Surrogate-model predictions

ML-predicted HSE06 gives one Ba atom in place of a host Zr atom with the Ge-on-Zr substitution as its nearest neighbour in monoclinic ZrO2 (remark: shallow levels aren't counted) a transition level above valence band (-2/-4) of 4.3 eV.

ML-HSE06 predicts that the As-on-Si substitution adjacent to a single Li interstitial in low quartz (SiO2) (remark: shallow levels aren't counted) has a +2/+1 ionization level above the VBM of 2.83 eV.

ML-estimated hybrid DFT (HSE06) predicts that a Cr interstitial paired with a vanadium-for-Si substitution in 4H-SiC (space group P6₃mc, #186) (remark: shallow levels aren't counted) has a (0/1-) defect level above the top of the valence band of 2.83 eV.

ML-estimated HSE06 predicts that a complex of Cu on the Be sublattice and substitutional Br on the O site at nearest-neighbour separation in α-BeO (remark: shallow levels aren't counted) has a thermodynamic +2/+1 level above the valence band of 0.72 eV.

surrogate HSE06 gives the P_Zr substitutional defect next to Cd substituting for Hf in HfZrO4 (space group Pc) (an ordered alloy) (remark: shallow levels aren't counted) a -1/-3 ionization level above the VBM of 4.63 eV.